Estimated by a model fitted to DFT

In on Hf's site next to Y on Hf's site in monoclinic HfO2 (P21/c) was studied in estimated hybrid DFT (HSE06) (remark: shallow levels aren't counted), where its E(+1/0) - E_VBM equals 0.28 eV. Within ML-hybrid DFT (HSE06), a complex of substitutional vanadium and N at an interstitial site in silicon (remark: shallow levels aren't counted) is found to have an E(+1/0) - E_VBM of 0.05 eV.